# A fitted model's guesses

Formula & Space group & Case & Theory & Result \\
\hline
BeCoP$_2$O$_7$ & P2$_1$/c, No. 14 & at 300 K & ML-r²SCAN+U & lattice thermal conductivity κ$_l$ in the absence of isotopic disorder 6 W m-1 K-1 \\
Al$_3$InGaN$_5$ & I-4m2, No. 119 & temperature: 300 & ML-r²SCAN & isotopically pure average lattice thermal conductivity at room temperature (r2SCAN, BTE) 86 W m-1 K-1 \\
RbEuCr$_2$O$_8$ & C2/m, No. 12 & at 300 K & ML-r²SCAN & lattice thermal conductivity κ$_l$ in the absence of isotopic disorder 1.1 W m-1 K-1 \\
Zn$_4$P$_6$N$_{12}$S & I-43m, No. 217 & at 300 K & ML-r²SCAN & lattice thermal conductivity κ$_l$ in the absence of isotopic disorder 31 W m-1 K-1 \\
Na2CdSnSe3S & Cm & at 300 K & ML-r²SCAN+rVV10 & lattice thermal conductivity κ$_l$ in the absence of isotopic disorder 1.0 W m-1 K-1 \\
Ca$_{31}$CoO$_{32}$ & Pm-3m, No. 221 & at 300 K & ML-r²SCAN & lattice thermal conductivity κ$_l$ in the absence of isotopic disorder 13 W m-1 K-1 \\
Y$_6$Sc$_4$Se$_{10}$S$_5$ & C2/m, No. 12 & - & ML-r²SCAN+rVV10 & isotopically pure average lattice thermal conductivity at room temperature (r2SCAN, BTE) 3 W m-1 K-1 \\
C$_5$H$_5$BBrF$_4$N & C2/c, No. 15 & - & ML-r²SCAN & isotopically pure average lattice thermal conductivity at room temperature (r2SCAN, BTE) 1.1 W m-1 K-1 \\
Sr$_5$Ga$_{10}$Te$_{10}$Se$_6$S$_4$ & P1, No. 1 & - & ML-r²SCAN+rVV10 & isotopically pure average lattice thermal conductivity at room temperature (r2SCAN, BTE) 0.6 W m-1 K-1 \\
HgZnS$_2$ & Pnma, No. 62 & - & ML-r²SCAN+rVV10 & isotopically pure average lattice thermal conductivity at room temperature (r2SCAN, BTE) 1.2 W m-1 K-1 \\
Ca$_2$CoIrO$_6$ & P2$_1$, No. 4 & at 300 K & ML-r²SCAN+U & lattice thermal conductivity κ$_l$ in the absence of isotopic disorder 4 W m-1 K-1 \\
Tl$_6$UO$_6$ & R-3m, No. 166 & at 300 K & ML-r²SCAN & lattice thermal conductivity κ$_l$ in the absence of isotopic disorder 0.9 W m-1 K-1 \\
Lu$_2$MoO$_6$ & P4$_2$/mnm, No. 136 & - & ML-r²SCAN & isotopically pure average lattice thermal conductivity at room temperature (r2SCAN, BTE) 6 W m-1 K-1 \\
Cs$_2$Cd$_2$GaAlTe$_6$ & C2, No. 5 & - & ML-r²SCAN & isotopically pure average lattice thermal conductivity at room temperature (r2SCAN, BTE) 0.3 W m-1 K-1 \\
LiScSiO4 & Pnma & - & ML-r²SCAN & isotopically pure average lattice thermal conductivity at room temperature (r2SCAN, BTE) 5 W m-1 K-1 \\
TiAl$_3$SbO$_8$ & C2/m, No. 12 & at 300 K & ML-r²SCAN & lattice thermal conductivity κ$_l$ in the absence of isotopic disorder 9 W m-1 K-1 \\
Zn$_6$Sn$_2$GeTe$_4$Se$_8$ & P-1, No. 2 & temperature: 300 & ML-r²SCAN & isotopically pure average lattice thermal conductivity at room temperature (r2SCAN, BTE) 3.0 W m-1 K-1 \\
RbNaPrTaO$_5$ & P4/nmm, No. 129 & at 300 K & ML-r²SCAN & lattice thermal conductivity κ$_l$ in the absence of isotopic disorder 2.8 W m-1 K-1 \\
MgCd4Se5 & R3m & at 300 K & ML-r²SCAN+rVV10 & lattice thermal conductivity κ$_l$ in the absence of isotopic disorder 5 W m-1 K-1 \\
Ge$_2$Pb$_3$O$_8$ & R-3m, No. 166 & - & ML-r²SCAN & isotopically pure average lattice thermal conductivity at room temperature (r2SCAN, BTE) 1.0 W m-1 K-1 \\
Sr$_4$AgAs$_2$Ir & Fm-3m, No. 225 & at 300 K & ML-r²SCAN & lattice thermal conductivity κ$_l$ in the absence of isotopic disorder 1.1 W m-1 K-1 \\
OsAsTe & P2$_1$/c, No. 14 & at 300 K & ML-r²SCAN & lattice thermal conductivity κ$_l$ in the absence of isotopic disorder 26 W m-1 K-1 \\
Al$_2$ScBiO$_6$ & R3, No. 146 & at 300 K & ML-r²SCAN+U & lattice thermal conductivity κ$_l$ in the absence of isotopic disorder 6 W m-1 K-1 \\
MgNi$_7$O$_8$ & P3m1, No. 156 & at 300 K & ML-r²SCAN & lattice thermal conductivity κ$_l$ in the absence of isotopic disorder 26 W m-1 K-1 \\
Ba$_2$Se$_3$ & Fdd2, No. 43 & at 300 K & ML-r²SCAN & lattice thermal conductivity κ$_l$ in the absence of isotopic disorder 0.6 W m-1 K-1 \\
Po7Mo3W14S48 & Amm2 & - & ML-r²SCAN+rVV10 & isotopically pure average lattice thermal conductivity at room temperature (r2SCAN, BTE) 20 W m-1 K-1 \\
Ba$_2$SrGe$_2$O$_7$ & Fmm2, No. 42 & temperature: 300 & ML-r²SCAN & isotopically pure average lattice thermal conductivity at room temperature (r2SCAN, BTE) 2.2 W m-1 K-1 \\
Ga2GeTe & I-42d & temperature: 300 & ML-r²SCAN & isotopically pure average lattice thermal conductivity at room temperature (r2SCAN, BTE) 11 W m-1 K-1 \\
Mg$_2$PbZr$_3$O$_9$ & Pnma, No. 62 & temperature: 300 & ML-r²SCAN & isotopically pure average lattice thermal conductivity at room temperature (r2SCAN, BTE) 2.1 W m-1 K-1 \\
K$_2$YF$_5$ (potassium yttrium pentafluoride) & Cmcm, No. 63 & - & ML-r²SCAN & isotopically pure average lattice thermal conductivity at room temperature (r2SCAN, BTE) 1.4 W m-1 K-1 \\
CuAl$_3$Se$_5$ & P1, No. 1 & - & ML-r²SCAN & isotopically pure average lattice thermal conductivity at room temperature (r2SCAN, BTE) 5 W m-1 K-1 \\
Mg$_3$CrN$_3$ & P6$_3$/mmc, No. 194 & temperature: 300 & ML-r²SCAN & isotopically pure average lattice thermal conductivity at room temperature (r2SCAN, BTE) 14 W m-1 K-1 \\